formula, space group, method, D(EF) [per eV per atom]
Si9Ni6Pd2, "C2/m, No. 12", ML-DFT (r2SCAN), 0.28